Machine-learning estimates, not calculations

Calculations on Fm-3m Co2FeAl(100) on Fm-3m Pd(100) with surrogate r²SCAN+rVV10 yield a work of interfacial separation of 5.28 J m⁻².
With surrogate r²SCAN+rVV10, we obtain for the 1T-PtTe2 (0001)/rhombohedral alumina (0001) interface (remark: this method failed a lab check: work of separation) a work of interfacial separation of 0.49 J m⁻².